| Formula | Space group | System | Theory | Remark | Result |
|---|---|---|---|---|---|
| Li3PrSb3Au3S9 | I-4, No. 82 | - | ML-r²SCAN, quasi-harmonic to first order | - | mean linear thermal expansion coefficient at 300 K from r2SCAN 17.6 ×10⁻⁶ K⁻¹ |
| Sr8AgBi8Au7 | P-6m2, No. 187 | (10-11) facet | ML-r²SCAN+rVV10 | - | surface energy γ 0.74 J/m² |
| Be (0001) in contact with B-terminated ScB2 (11−21) | - | - | ML-r²SCAN+rVV10 | this method failed a lab check | interfacial cleavage energy 3.46 J/m² |
| a-Al-Sr-Na-O (cation ratio Al:Sr:Na = 60:38:2) | - | - | ML-r2SCAN meta-GGA | a learned potential made the glass | DC dielectric constant 10.0 |
| zinc pyrovanadate | C2/c, No. 15 | sodium dopant on a zinc site | an ML model of the study of a defect (r²SCAN, against HSE06's band edges) | further charges may be stable | defect formation energy at mid-gap under the most favorable growth conditions 1.02 eV |
| amorphous germanium-arsenic-selenium (21 at.% Ge, 16 at.% As and 63 at.% Se) | - | - | ML-r²SCAN with HSE06's shift | a learned potential made the glass; this method failed a lab check | estimated Tauc gap 1.67 eV |
| Nb3Ir–AlGaSb2 (110) interface | - | - | ML-r²SCAN with HSE06 band edges | this method failed a lab check | Schottky barrier Φn 0.42 eV |
| MnTi2O5 | Cc, No. 9 | manganese vacancy (V_Mn) diffusion, ion charge: 2, path: the easiest | ML-r²SCAN+U on a learned potential's paths | - | diffusion barrier 1.19 eV |
| CaHfO3/CaSnO3 heterostructure, strained to SrTiO3 (001) | - | - | an ML model of a dielectric-dependent hybrid + spin-orbit coupling | this method failed a lab check | valence band offset of CaHfO3 with respect to CaSnO3 0.45 eV |
| amorphous As62La38 oxynitride with 12% N | - | - | an ML model of a learned potential | - | density 4.96 g cm⁻³ |
| Ga2AsP with an a-Tb0.7Sc0.3O1.29N0.14 overlayer | - | - | ML-r²SCAN with hybrid band edges | a learned potential made the glass; this method failed a lab check; 4f levels left out | CBO (barrier for electrons) 1.36 eV |
| CaW2O6 | Pnma | (100) surface | ML-r2SCAN meta-GGA | - | surface energy γ 1.24 J/m² |